{"formula": "amorphous Si15Te81Se4", "xc": "an ML model of a learned potential", "specific mass [g/cm3]": 5.06}
{"formula": "Tl(101̄0)/1L-ZrSe₂ junction", "xc": "ML-r²SCAN+rVV10 with HSE06 band edges", "remark": "this method failed a lab check", "electron barrier height [eV]": 0.21}
{"formula": "Tl2Zn3S4", "sg": "Ibam", "case": "Pb on Tl's site", "xc": "ML-r²SCAN with HSE06 band edges", "remark": "further charges may be stable", "(0/+1) donor level above the valence band [eV]": 2.00}
{"formula": "ErOBr", "sg": "I41/amd", "xc": "ML-r²SCAN and r²SCAN+rVV10", "electronic dielectric constant": 3.92}
{"formula": "SrGa₂O₄ (strontium gallium oxide)", "sg": "C2/m", "xc": "ML-r²SCAN, quasi-harmonic to first order", "α_V/3 at 300 K (r2SCAN) [10⁻⁶/K]": 7.6}
{"formula": "film of tetragonal MnGa(001) on hexagonal MgB₂(101̄1)", "xc": "ML-r²SCAN+rVV10", "remark": "this method failed a lab check", "work of separation (WoS) [J m-2]": 2.99}
{"formula": "Ta(110) bonded to scheelite-type SrMoO₄(001)", "xc": "ML-r²SCAN+rVV10", "remark": "this method failed a lab check", "interfacial cleavage energy [J m-2]": 2.12}
{"formula": "Nb₃AlBSb₃O₁₆", "sg": "Cmce", "xc": "ML-r²SCAN+U", "bulk elastic modulus [GPa]": 169}
{"formula": "CsGaN₂ (cesium gallium nitride)", "sg": "P2₁", "case": "temperature: 300", "xc": "ML-r2SCAN", "isotopically pure average lattice thermal conductivity at 300 K (r2SCAN, BTE) [W/m·K]": 4.2}
{"formula": "Ti₂Ga₃ intermetallic", "sg": "Cmcm", "case": "(170) slab", "xc": "ML-r2SCAN", "specific surface energy [J m-2]": 1.50}
{"formula": "amorphous SiTe₃", "xc": "an ML model of a learned potential", "specific mass [g/cm3]": 4.58}
{"formula": "amorphous Hf₁₆.₈Zr₁₃Sr₅.₃O₆₄.₉", "xc": "ML-r²SCAN+rVV10", "remark": "a learned potential made the glass", "modulus of elasticity in tension [GPa]": 124}
{"formula": "SnTi₃O₈ (tin titanium oxide)", "sg": "P1̄", "case": "nitrogen incorporated on the oxygen sublattice (NO)", "xc": "ML-HSE06", "remark": "further charges may be stable", "(0/+1) donor level above the valence band [eV]": 1.36}
{"formula": "amorphous SiO₂/HfO₂ gate stack with 75% Sn–25% Ga oxide dipole layer", "xc": "ML-r2SCAN", "remark": "a learned potential made the glass; this method failed a lab check; the HfO2 is largely crystalline", "ΔV_th [V]": 0.019}
{"formula": "ScMg3Zr3", "sg": "P63/m", "xc": "ML-r2SCAN", "modulus of rigidity (G) [GPa]": 31.9}
{"formula": "amorphous Zn69In11B11Sn9 oxide", "xc": "ML-r²SCAN+rVV10", "remark": "a learned potential made the glass", "energy of formation ΔE_f [eV/atom]": -1.73}
{"formula": "orthorhombic MgGeN₂(010) on cubic GeTe(110), lattice match 2", "xc": "ML-r²SCAN+rVV10 with HSE06 band edges", "ΔE_v (MgGeN₂ relative to GeTe) [eV]": -2.58}
{"formula": "interface between TaCr₂ and β-Ga₂O₃(100)", "xc": "ML-r2SCAN", "interfacial energy [J m-2]": -0.51}
{"formula": "crystalline ScBaN₂/a-ZrO₂ stack", "xc": "ML-r2SCAN", "remark": "a learned potential made the glass; this method failed a lab check", "metal gate effective work function [eV]": 3.68}
{"formula": "amorphous SiO2/HfO2 with an oxide layer of 75% Gd and 25% Nd", "xc": "ML-r2SCAN", "remark": "a learned potential made the glass; this method failed a lab check; the HfO2 is largely crystalline", "ΔV_th [V]": -0.485}
{"formula": "Sn(100) bonded to rock salt-type LiF(110)", "xc": "ML-r²SCAN+rVV10 with HSE06 band edges", "electron barrier height [eV]": 6.11}
{"formula": "hexagonal Pt₂Si₃(0001) on top of cubic Y₂S₃(110)", "xc": "ML-r²SCAN+rVV10 with HSE06 band edges", "remark": "this method failed a lab check", "electron barrier height [eV]": 0.79}
{"formula": "Ba3V2O8", "sg": "R-3m", "case": "La on Ba's site", "xc": "ML-HSE06", "remark": "further charges may be stable", "(0/+1) donor level above the valence band [eV]": 4.29}
{"formula": "CsRbNa₆Se₄ (cesium rubidium sodium selenide)", "sg": "R3̄m", "xc": "ML-HSE06", "electronic dielectric constant": 3.58}
{"formula": "Ag₂SnGeSe₄", "sg": "Pmn2₁", "xc": "ML-r²SCAN+rVV10", "hole effective mass [m_e]": 0.70}
{"formula": "Fe₂NbSe₄ (iron niobium selenide)", "sg": "Cm", "xc": "ML-r2SCAN", "predicted electronic band gap [eV]": 0.00}
{"formula": "Rb₂NiBr₅ (rubidium nickel bromide)", "sg": "Pmma", "xc": "ML-r²SCAN+U+rVV10", "hole effective mass [m_e]": 1.51}
{"formula": "ScN (scandium nitride)", "sg": "F4̄3m", "case": "scandium antisite on the nitrogen site (ScN)", "xc": "ML-r²SCAN with HSE06 band edges", "remark": "further charges may be stable", "(−1/0) acceptor level above the valence band [eV]": 3.11}
{"formula": "SrAg₂SnTeS₃", "sg": "P1", "xc": "ML-r²SCAN and r²SCAN+rVV10", "static k value": 14.6}
{"formula": "Na₂Sr₂IrO₆ (sodium strontium iridium oxide)", "sg": "C2/m", "xc": "ML-HSE06", "predicted electronic band gap [eV]": 2.22}
{"formula": "Pt(111)/1L-MoS₂ junction", "xc": "ML-r²SCAN+rVV10 with HSE06 band edges", "remark": "this method failed a lab check", "electron barrier height [eV]": 0.88}
{"formula": "amorphous Ga₃₀.₈Si₇.₇O₆₁.₅", "xc": "ML-r²SCAN+rVV10", "remark": "a learned potential made the glass", "modulus of elasticity in tension [GPa]": 98}